Rough figures, taken from calculations and perturbed at random

Compound & Symmetry & Case & Theory & Remark & Result \\
\hline
zinc telluride & #216 & vacancy–H defect pair (V_Te–H_i) & approximate HSE06 & the host may rearrange around v_Te–H_i(-1); v_Te–H_i can rearrange into a lower defect & transition level above valence band (+1/-1) 1.24 eV \\
ferroelectric orthorhombic hafnium(IV) oxide & - & Ti–vacancy defect pair (Ti_Hf–V_Hf) & approximate HSE06 & the host may rearrange around Ti_Hf–v_Hf(0); the host may rearrange around Ti_Hf–v_Hf(-1); Ti_Hf–v_Hf can rearrange into a lower defect & transition level above valence band (0/-1) 1.2 eV \\
diamond cubic Si & Fd-3m & As on Si's site next to Sb on Si's site & approximate HSE06 & - & transition level above valence band (+1/0) 0.54 eV \\
zinc-blende gallium monoarsenide & #216 & Se–Te defect pair (Se_As–Te_As) & approximate HSE06 & the host may rearrange around Se_As–Te_As(0); at or just beyond a band edge in HSE06 & transition level above valence band (+2/0) 1.37 eV \\